Machine-learning estimates, not calculations

monoclinic HfO2 in P21/c, 1NN complex of As substituting for Hf with the V_O defect / estimated HSE06 / binding energy of the neutral pair: 2.53 eV